# Properties predicted by machine learning (not calculations)

When amorphous Hf0.7Ta0.3O1.31N0.56 on 4H-SiC is calculated with ML-r2SCAN with hybrid band edges (remark: a learned potential made the glass; this method failed a lab check), the conduction band discontinuity (Hf0.7Ta0.3O1.31N0.56 relative to 4H-SiC) is -0.1 eV.
When amorphous Zr69Pb31 oxide is calculated with ML-r2SCAN with HSE06's shift (remark: a learned potential made the glass; this method failed a lab check), the predicted Eg (Tauc) is 3.6 eV.
When ZnS(110) (F-43m) on top of LiF(100) (Fm-3m) is calculated with ML-r2SCAN+rVV10 with HSE06 band edges, the valence band offset Ev(ZnS) − Ev(LiF) is 3.9 eV.
When the hexagonal CaNiPdN (10-12) surface (No. 181) is calculated with ML-RPBE, the energy of adsorption of OH (GGA-RPBE) is -1.3 eV.
We ran ML-r²SCAN on a neutral calcium vacancy in hexagonal Ca2CuMg2P3 (No. 194) (Ca-rich) and found that its formation energy E_f is 3.8 eV.
We ran ML-r2SCAN+rVV10 on non-crystalline Al2O3–MgO–HfO2–TiO2 (25.8 mol% Al2O3, 42.8 mol% MgO, 22.6 mol% HfO2, 8.8 mol% TiO2) (remark: a learned potential made the glass) and found that its E is 138 GPa.
We ran ML-r²SCAN on non-crystalline Si0.78Ca0.22O1.34N0.29 (remark: a learned potential made the glass) and found that its εs is 6.9.
We ran ML-r²SCAN on rhombohedral CaLa2Ag4In2Al5 (No. 160) and found that its shear modulus is 40 GPa.
We ran ML-r2SCAN+rVV10 with HSE06 band edges on ZrS2 monolayer on a Ta(110) electrode (remark: this method failed a lab check) and found that its electron barrier height is 0.7 eV.
We ran ML-r2SCAN+rVV10 on monoclinic O8H8Br2CoN2S2 (No. 15) and found that its hole mass is 12 m₀.
When Sr3Sc5Cu5Te3S10 (P-1) is calculated with ML-r²SCAN, the optical permittivity ε_opt is 8.
We ran ML-r2SCAN+rVV10 on α-In2Se3 monolayer (tetrahedral In down) on a Mg(10-10) electrode and found that its unrelaxed work of adhesion is 1.1 J/m2.
When ScCo5P3 (Pnma) is calculated with ML-r²SCAN, the shear modulus is 114 GPa.
When monoclinic K2Co(SeO3)2 (No. 12) is calculated with ML-HSE, the optical permittivity ε_opt is 3.0.
When a ScAl3 contact to AlGaN2(10-10) is calculated with ML-r2SCAN with HSE06 band edges (remark: this method failed a lab check), the electron barrier height is 1.5 eV.
We ran ML-r²SCAN on OsSr deposited on amorphous SiO2 (remark: a learned potential made the glass; this method failed a lab check) and found that its gate electrode EWF is 2.9 eV.